ML-r²SCAN predicts that Ba6In5Ga in Cmmm has a 633 nm reflectance of 62.9 %.

ML-r²SCAN predicts that GePdPtIn in F-43m has a 633 nm reflectance of 55.5 %.

ML-r²SCAN gives Ta6W5Pb2 in C2/c a 633 nm reflectance of 54.9 %.

ML-r²SCAN gives Ni2ZnIn2 in P-3m1 a 633 nm reflectance of 45.3 %.

ML-r²SCAN gives Zr3TcS in Pm-3m a 633 nm reflectance of 54.5 %.

ML-r²SCAN predicts that WMnRh6 in P4/mmm has a 633 nm reflectance of 66.9 %.

ML-r²SCAN predicts that Ca3Mg6Zn3In2Ge5 in P21/m has a 633 nm reflectance of 52.3 %.

ML-r²SCAN gives MgSr4Au in Cmmm a 633 nm reflectance of 68.7 %.

ML-r²SCAN predicts that Y3RuAg in C2/m has a 633 nm reflectance of 53.0 %.

ML-r²SCAN predicts that Ir2NbAl in Fm-3m has a 633 nm reflectance of 43.3 %.

ML-r²SCAN gives ScPt5Ge in P4/mmm a 633 nm reflectance of 58.7 %.

ML-r²SCAN predicts that YNi2Si2 in I4/mmm has a 633 nm reflectance of 46.5 %.

ML-r²SCAN predicts that ordered Ba0.75Sr5.25ZnNi in Pnnn has a 633 nm reflectance of 61.7 %.

ML-r²SCAN gives Mo3GeSi5 in Fmm2 a 633 nm reflectance of 47.9 %.

ML-r²SCAN predicts that MgIrPt2 in Cmmm has a 633 nm reflectance of 70.6 %.

ML-r²SCAN gives NiIr2Pt in P4mm a 633 nm reflectance of 77.6 %.

ML-r²SCAN predicts that BaMg3AlPd5Pt10 in R-3m has a 633 nm reflectance of 63.3 %.

ML-r²SCAN predicts that Ni6BaSn in R-3m has a 633 nm reflectance of 57.3 %.

ML-r²SCAN gives Th5As4Te in C2/m a 633 nm reflectance of 18.1 %.

ML-r²SCAN predicts that GaNi2Pt in P4/mmm has a 633 nm reflectance of 66.9 %.

ML-r²SCAN gives Tc3Te3Mo4 in P63/mmc a 633 nm reflectance of 53.8 %.

ML-r²SCAN gives TaWReBe in F-43m a 633 nm reflectance of 56.9 %.

ML-r²SCAN gives ScZr4Cu5 in P4/mmm a 633 nm reflectance of 52.9 %.

ML-r²SCAN gives LaCu4Zn in P-62m a 633 nm reflectance of 66.9 %.

ML-r²SCAN predicts that Mg2In2GaCuNi9Ir in P4/mmm has a 633 nm reflectance of 62.8 %.

ML-r²SCAN gives Os7B3 in P63mc a 633 nm reflectance of 63.6 %.

ML-r²SCAN predicts that BaMg2Al4 in Cmmm has a 633 nm reflectance of 69.7 %.

ML-r²SCAN predicts that ScTiCu5Rh12 in I-42d has a 633 nm reflectance of 70.7 %.

ML-r²SCAN gives Sr2Pt4Sn3Sb in P-4m2 a 633 nm reflectance of 64.1 %.

ML-r²SCAN predicts that Mg2Cu7Al12 in P-6 has a 633 nm reflectance of 72.6 %.

ML-r2SCAN+rVV10 predicts that Sc3BiNSe in P21/m has a 633 nm reflectance of 35.7 %.

ML-r²SCAN gives Au3S in P21/m a 633 nm reflectance of 43.2 %.